Properties predicted by machine learning (not simulated directly):

We ran ML-RPBE on the (10-10) surface of Co5Si in P-62m and found that its H adsorption energy (RPBE) is -0.5 eV.
When a-Si-Sc-Ta-O (cation ratio Si:Sc:Ta = 54:35:11) is calculated with ML-DFT-r2SCAN (remark: a learned potential made the glass), the formation energy is -3.2 eV/atom.